Approximate values: calculated results with some random noise added.

Approximate r2SCAN meta-GGA | the interface of Si0.5Ge0.5 on Si(110) (remark: the alloy is an ordered stand-in) | conduction-band offset (Si$_{0.5}$Ge$_{0.5}$ minus Si) | about -0.03 eV
Going by approximate r2SCAN meta-GGA, the E$_{seg}$ (from bulk Si) for Li as an interstitial at the interface of Ge on Si(001) (0.84×10¹⁴ per cm²) should be -0.1 eV.
For the donor level (+1/0) above E$_v$ of Mg on Ga's site next to Zn on Ga's site in beta-Ga2O3 (C2/m) (remark: the host may rearrange around Mg_Ga–Zn_Ga(+1)), approximate r2SCAN meta-GGA yields -0.27 eV.
The E$_{seg}$ (from bulk Ge) that approximate HSE06 hybrid DFT assigns to H_i at the Ge/Si(001) heterointerface (areal density 1.69 × 10¹⁴ cm⁻²) is -0.25 eV.
For the Ge$_{La}$–Y$_{La}$ pair in hexagonal La$_2$O$_3$ (P-3m1), the metastable donor level (+1/0) below E$_c$ expected from approximate HSE06 hybrid DFT is 1.08 eV.
The approximate r2SCAN meta-GGA result for the diffusion activation energy of Vac$_{Pt}$-mediated Zn$_{Pt}$ diffusion in fcc Pt is 1.47 eV.
In the approximate r²SCAN+rVV10 with HSE06 band edges description of a tetragonal Cu$_2$CdGeTe$_4$ (103)/rhombohedral MoS$_2$ (0001) stack, the conduction-band offset (Cu$_2$CdGeTe$_4$ minus MoS$_2$) is -0.73 eV.
Approximate r2SCAN meta-GGA donor level (+1/0) above E$_v$ for C$_{B}$ in h-BN (P6$_3$/mmc): 3.03 eV.
The table lists the approximate HSE06 hybrid DFT transition level (+4/+2) below E$_c$ for the C$_{O}$–C$_{O}$ pair in α-Al$_2$O$_3$ (R-3c) (remark: C_O–C_O(+4) may not be converged; the host may rearrange around C_O–C_O(+4); a level of C_O–C_O may be missing) as about 6.04 eV.
Evaluating the ideal work of separation for an orthorhombic Rh$_2$O$_3$ (100)/hexagonal ZnO (11-20) stack with approximate r²SCAN+rVV10 gives 3.0 J m-2.
In the approximate HSE06+SOC description of the AlP$_{0.4375}$As$_{0.5625}$/Ga$_{0.625}$In$_{0.375}$P heterojunction, pseudomorphic on AlAs$_{0.5625}$P$_{0.4375}$(001), the valence-band offset (AlAs$_{0.5625}$P$_{0.4375}$ minus In$_{0.375}$Ga$_{0.625}$P) is -0.4 eV.
The ΔE$_{seg}$ (bulk reference) that approximate r²SCAN (VASP, relaxed) assigns to Si$_{0.5}$Ge$_{0.5}$ contacted by amorphous Ti$_{0.50}$(Si,Ge)0.50 (wide sample 4) with the Si atom at site 1 of plane 2 (first neighbours: 2 Ge, 2 Si) replaced by Se is about -1.17 eV.
Note on the Mo$_{In}$–O$_{i}$ pair in bixbyite In$_2$O$_3$: E$_{bind}$ (energy cost of separating the pair) for (Mo$_{In}$-O$_{i}$)$^{+1}$ from Mo$_{In}^{+1}$ + O$_{i}^{0}$ with approximate PBE0 is about 1.86 eV.
According to approximate HSE06 hybrid DFT, the E$_{seg}$ (from bulk Ge) for the GaAs/Ge(001) heterojunction with Sn replacing an interfacial Ge atom (areal density 1.55 × 10¹⁴ cm⁻²) equals about -0.2 eV.
Property: minimum computed energy of the pair at 3.23 Å relative to the pair at its shortest separation (total charge -1); system: the C$_{N}$–In$_{Ga}$ pair in wurtzite GaN (P6$_3$mc); approximate r2SCAN meta-GGA value: about -0.11 eV.
Approximate r2SCAN meta-GGA predicts the E$_{bind}$ (energy cost of separating the pair) for (C$_{O}$-N$_{O}$)$^{-1}$ from C$_{O}^{0}$ + N$_{O}^{-1}$ for C on O's site next to N on O's site in α-quartz SiO2 (P3221) (remark: C_O–N_O(-1) has rearranged away from the named sites; C_O–N_O(-1) may not be converged) to be 0.8 eV.
For the interface of In0.5Ga0.5As on InP(001), the conduction-band offset (In$_{0.5}$Ga$_{0.5}$As minus InP) at the approximate r2SCAN meta-GGA level of theory is about -0.41 eV.
The approximate r²SCAN (Ansatz, on a learned potential's structure, mesh ang: 32) functional places the E$_{seg}$ per defect for a Σ27(552) grain boundary in Mo, second form, with its roomy atom taken out at about -0.8 eV.
